Rough figures, taken from calculations and perturbed at random

Germanium replacing silicon next to gallium replacing silicon in low quartz (O2Si) was studied in approximate HSE06 hybrid DFT, where its binding energy for (Ga_Si–Ge_Si) (q = +1) from Ga_Si (q = +1) + Ge_Si (q = 0) (energy released on pairing) equals 0.4 eV.
Silicon replacing aluminum next to carbon replacing oxygen in alpha-Al2O3 was studied in approximate HSE06 hybrid DFT, where its (−/0) acceptor level below the conduction band equals 3.22 eV.
Within approximate HSE06 hybrid DFT, yttrium replacing hafnium next to tungsten replacing hafnium in baddeleyite-type HfO2 is found to have a binding energy for (W_Hf–Y_Hf) (q = -2) from W_Hf (q = -1) + Y_Hf (q = -1) (energy released on pairing) of -0.46 eV.
Within approximate HSE06 hybrid DFT, yttrium replacing zirconium next to niobium replacing zirconium in monoclinic O2Zr (P21/c, No. 14) is found to have a (0/+) donor level above the valence band of 0.24 eV.
La_i migration in 4H-CSi (P63mc, No. 186) (+3 charge state) was studied in approximate HSE06 hybrid DFT, where its migration energy in the (0 0 1) plane equals 2.53 eV.
C on O's site next to C on O's site in HfZrO4 (Pc) (an ordered alloy) was studied in approximate HSE06 hybrid DFT (remark: a level of C_O–C_O may be missing), where its binding energy for (C_O–C_O) (q = +2) from C_O (q = 0) + C_O (q = +2) (energy released on pairing) equals 5.33 eV.
Within approximate HSE06 hybrid DFT, a substitutional silicon impurity next to a substitutional boron impurity in cubic diamond (C) is found to have a binding energy for (B_C–Si_C) (q = -1) from B_C (q = -1) + Si_C (q = 0) (energy released on pairing) of -1.2 eV.
Within approximate HSE06 hybrid DFT, a vacancy on the nitrogen sublattice next to hafnium replacing aluminum in w-AlN is found to have a binding energy for EF = Ev + Eg/2 (energy released on pairing) of -0.13 eV.
Be on Ga's site next to Mn on Ga's site in wurtzite GaN (P63mc) was studied in approximate HSE06 hybrid DFT, where its binding energy for (Be_Ga–Mn_Ga) (q = 0) from Be_Ga (q = -1) + Mn_Ga (q = +1) (energy released on pairing) equals 0.39 eV.
H migration by the interstitial mechanism in TiO2 (P42/mnm) (rutile, charge +1) was studied in approximate HSE06 hybrid DFT (remark: The test that the top is a first-order saddle didn't settle), where its energy barrier for migration along [0 0 1] equals 1.18 eV.
F migration by the interstitial mechanism in ZrN (Fm-3m) (rock-salt) was studied in approximate r2SCAN meta-GGA, where its migration barrier for 3D diffusion equals 2.32 eV.
Hf on La's site next to Hf on La's site in hexagonal La2O3 (P-3m1) was studied in approximate HSE06 hybrid DFT, where its (0/2+) transition level above the valence band equals 4.45 eV.
A hydrogen interstitial defect next to nitrogen replacing arsenic in zincblende AsGa was studied in approximate HSE06 hybrid DFT, where its binding energy for (N_As–H_i) (q = 0) from N_As (q = 0) + H_i (q = +1) + e⁻ (energy released on pairing) equals 2.24 eV.
Within approximate HSE06 hybrid DFT, P on In's site next to Se on P's site in zinc-blende InP (F-43m) (remark: at or just beyond a band edge in HSE06) is found to have a (2+/3+) triple donor level below the conduction band of 1.04 eV.
Nitrogen replacing oxygen next to aluminum replacing tin in tetragonal rutile O2Sn was studied in approximate HSE06 hybrid DFT (remark: Al_Sn–N_O(+3) has rearranged away from the named sites), where its (−/3+) transition level above the valence band equals 1.68 eV.
Within approximate HSE06 hybrid DFT, sulfur replacing oxygen next to carbon replacing oxygen in beta-Ga2O3 (C2/m, No. 12) is found to have a (0/2+) transition level above the valence band of 2.12 eV.
Within approximate HSE06 hybrid DFT, magnesium replacing zinc next to aluminum replacing zinc in wurtzite OZn (P63mc, No. 186) is found to have a binding energy for (Al_Zn–Mg_Zn) (q = +1) from Al_Zn (q = +1) + Mg_Zn (q = 0) (energy released on pairing) of 0.16 eV.
Interstitial vanadium diffusion in zincblende AsB (F-43m, No. 216) (+1 charge state, unpaired electrons: 2) was studied in approximate HSE06 hybrid DFT, where its migration barrier for 3D diffusion equals 1.82 eV.